| Compound | Method | Remark | Electron Schottky barrier [eV] |
|---|---|---|---|
| CdZnTe2(110) covered by ScZn | ML-r²SCAN with HSE06 band edges | this method failed a lab check | 0.30 |
| 4H-SiC(000-1) covered by TiB2 | ML-r²SCAN with HSE06 band edges | this method failed a lab check | 0.32 |
| GaAs(100) covered by NbGa3 | ML-r²SCAN with HSE06 band edges | this method failed a lab check | 0.56 |
| In2AsP(001) covered by TaPt3 | ML-r²SCAN with HSE06 band edges | this method failed a lab check | 0.05 |
| ZnO(10-10) covered by Zr2Cu | ML-r²SCAN with HSE06 band edges | this method failed a lab check | -0.24 |
| NbCr2 on GaN(10-10) | ML-r²SCAN with HSE06 band edges | this method failed a lab check | 0.71 |
| AlGaN2(0001) covered by Ti2AlC | ML-r²SCAN with HSE06 band edges | this method failed a lab check | 1.71 |
| ZnSe(001) covered by OsB2 | ML-r²SCAN with HSE06 band edges | this method failed a lab check | 1.05 |
| 4H-SiC(000-1) covered by Mo | ML-r²SCAN with HSE06 band edges | this method failed a lab check | 1.29 |
| GaN(10-10) covered by TiPdGe | ML-r²SCAN with HSE06 band edges | this method failed a lab check | 0.69 |
| Ti2N on AlGaAs2(001) | ML-r²SCAN with HSE06 band edges | this method failed a lab check | 0.88 |
| N-terminated diamond(100) covered by Ca2N | ML-r²SCAN with HSE06 band edges | this method failed a lab check | 3.29 |
| Ca on β-Ga2O3(100) | ML-r²SCAN with HSE06 band edges | this method failed a lab check | 0.01 |
| ZnO(000-1) covered by Ti3Pd5 | ML-r²SCAN with HSE06 band edges | this method failed a lab check | 0.22 |
| 4H-SiC(0001) covered by YCu2 | ML-r²SCAN with HSE06 band edges | this method failed a lab check | 1.31 |
| InAlAs2(001) covered by YSn3 | ML-r²SCAN with HSE06 band edges | this method failed a lab check | 0.27 |
| Ge(100) covered by IrO2 | ML-r²SCAN with HSE06 band edges | this method failed a lab check | 0.54 |
| SiGe(100) covered by TiC | ML-r²SCAN with HSE06 band edges | this method failed a lab check | 0.53 |
| AlGaN2(000-1) covered by CaAu5 | ML-r²SCAN with HSE06 band edges | this method failed a lab check | 2.05 |
| LaH2 on 4H-SiC(0001) | ML-r²SCAN with HSE06 band edges | this method failed a lab check | 0.88 |
| CoSi2 on 4H-SiC(0001) | ML-r²SCAN with HSE06 band edges | this method failed a lab check | 1.28 |
| Sr on AlN(10-10) | ML-r²SCAN with HSE06 band edges | this method failed a lab check | 2.54 |
| V3Pd on AlSb(001) | ML-r²SCAN with HSE06 band edges | this method failed a lab check | 1.06 |
| SiGe(110) covered by TiIr | ML-r²SCAN with HSE06 band edges | this method failed a lab check | 0.62 |
| InAs(100) covered by Ti2Ga3 | ML-r²SCAN with HSE06 band edges | this method failed a lab check | -0.42 |
| InGaP2(110) covered by TiRh3 | ML-r²SCAN with HSE06 band edges | this method failed a lab check | 0.83 |
| AlSb(001) covered by VH2 | ML-r²SCAN with HSE06 band edges | this method failed a lab check | 0.82 |
| CdS(10-10) covered by NbB2 | ML-r²SCAN with HSE06 band edges | this method failed a lab check | 0.10 |
| AlGaN2(0001) covered by Y3Si5 | ML-r²SCAN with HSE06 band edges | this method failed a lab check | 1.28 |
| GaN(0001) covered by Y5Si3 | ML-r²SCAN with HSE06 band edges | this method failed a lab check | 0.52 |
| Ge(110) covered by Cr | ML-r²SCAN with HSE06 band edges | this method failed a lab check | 0.46 |
| AlGaN2(000-1) covered by HfSi | ML-r²SCAN with HSE06 band edges | this method failed a lab check | 1.51 |